Rough figures, taken from calculations and perturbed at random

Crystal & Space group & Case & Functional & Remark & Result \\
\hline
IGZO & P2/m & N-N pair (NO–NO), an ordered alloy & approximate DFT-HSE06 & N_O–N_O(+4) can rearrange into a lower defect; N_O–N_O(+4) may not be converged; N_O–N_O(+3) may not be converged & (4+/3+) thermodynamic transition level above the valence band edge 1.02 eV \\
hexagonal gallium(III) nitride & - & native Ga interstitial (Ga_i) & approximate DFT-HSE06 & - & (2+/+) thermodynamic transition level above the valence band edge 1.56 eV \\
baddeleyite (zirconium oxide) & - & Al-N pair (AlZr–NO) & approximate DFT-HSE06 & - & (3+/2+) thermodynamic transition level above the valence band edge 2.4 eV \\
monoclinic hafnium dioxide & - & S-S pair (SO–SO) & approximate DFT-HSE06 & a level of S_O–S_O may be missing & (4+/2+) thermodynamic transition level above the valence band edge 1.26 eV \\
4H-SiC & P63mc & Ti on Si's site next to a vacancy of Si & approximate DFT-HSE06 & Ti_Si–v_Si(-1) can rearrange into a lower defect; Ti_Si–v_Si can rearrange into a lower defect & (-/2-) thermodynamic transition level above the valence band edge 2.23 eV \\
alpha-aluminium oxide & - & Cl-N pair (ClO–NO) & approximate DFT-HSE06 & Cl_O–N_O(+4) may not be converged; the host may rearrange around Cl_O–N_O(+4) & (4+/2+) thermodynamic transition level above the valence band edge 0.84 eV \\
ordered Hf0.5Zr0.5O2 & Pc & Al-Ta pair (AlHf–TaHf), an ordered alloy & approximate DFT-HSE06 & some electrons of Al_Hf–Ta_Hf(-4) may be the host's own; Al_Hf–Ta_Hf(-4) may not be converged; some electrons of Al_Hf–Ta_Hf(-5) may be the host's own; Al_Hf–Ta_Hf(-5) may not be converged & (4-/5-) thermodynamic transition level above the valence band edge 5.16 eV \\
diamond cubic silicon & - & Sn-Cu pair (Sn_Si–Cu_i) & approximate DFT-HSE06 & - & (+/0) thermodynamic transition level above the valence band edge 1.35 eV \\
hafnon (hafnium orthosilicate) & - & vacancy-H pair (Va_Hf–H_i) & approximate DFT-HSE06 & v_Hf–H_i(-5) may not be converged & (3-/5-) thermodynamic transition level above the valence band edge 6.83 eV \\
2H-tungsten diselenide & P63/mmc & Cl-vacancy pair (ClSe–VSe) & approximate DFT-HSE06 & - & acceptor ionization energy (0/-) 1.22 eV \\